Calculated results with some random noise added

[approximate HSE06] zinc-blende GaAs (F-43m), S on As's site next to a vacancy of Ga (remark: v_Ga can rearrange into a lower defect): pair binding energy ((S_As-V_Ga)′ from S_As^• + V_Ga′′, isolated defects minus complex) = 0.78 eV
[approximate HSE06] HZO (Pc), vacancy on the O sublattice adjacent to Hf-site Ta, ordered alloy (remark: some electrons of Ta_Hf–v_O(-5) may be the host's own; Ta_Hf–v_O(-5) may not be converged; some electrons of Ta_Hf(-3) may be the host's own): pair binding energy ((Ta_Hf-V_O)′′′′′ from Ta_Hf′′′ + V_O′′, isolated defects minus complex) = 0.03 eV
[approximate r2SCAN] YOF (R-3m), Ca migration by the interstitial mechanism, rhombohedral, charge +2 (remark: In r2SCAN the search met a form with two or more host atoms on other elements' sites, 2.2 eV under the path's top): migration energy (Em) for three-dimensional transport = 3.88 eV
[approximate HSE06] germanium, B–vacancy pair: pair binding energy ((B_Ge-V_Ge)^× from B_Ge′ + V_Ge^× + h⁺, isolated defects minus complex) = 0.01 eV
[approximate HSE06] sinoite (disilicon dinitride oxide), antisite O on the N sublattice adjacent to N-site C (remark: C_N–O_N(0) has rearranged away from the named sites): (1+/0) thermodynamic transition level below the conduction band edge = 5 eV
[approximate HSE06] 4H-silicon carbide, H at an interstitial site adjacent to a vacancy on the C sublattice: pair binding energy ((V_C-H_i)^• from V_C^× + H_i^•, isolated defects minus complex) = 2.4 eV
[approximate HSE06] rutile SnO2 (P42/mnm), vacancy of Sn next to interstitial H (remark: v_Sn–H_i can rearrange into a lower defect; v_Sn(-4) may not be converged; v_Sn can rearrange into a lower defect): pair binding energy ((V_Sn-H_i)′′′ from V_Sn′′′′ + H_i^•, isolated defects minus complex) = 3.3 eV
[approximate HSE06] beta-gallium oxide, O-site S adjacent to Ga-site Li (remark: Li_Ga–S_O(+4) has rearranged away from the named sites): (4+/2+) thermodynamic transition level above the valence band edge = 1.76 eV
[approximate HSE06] zinc-blende ZnS (F-43m), Ag on Zn's site: (1+/0) thermodynamic transition level above the valence band edge = 0.22 eV
[approximate HSE06] Cu2O (Pn-3m), Na migration by the interstitial mechanism, cuprite, charge +1: migration energy (Em) for three-dimensional transport = 0.37 eV
[approximate HSE06] gallium nitride, Ga-site Mn adjacent to Ga-site B: pair binding energy (neutral pair from neutral constituents, isolated defects minus complex) = -0.13 eV
[approximate HSE06] monoclinic zirconia (P2_1/c), Zr-site Sr adjacent to Zr-site Nb: pair binding energy (Fermi level at the conduction band minimum, isolated defects minus complex) = -0.44 eV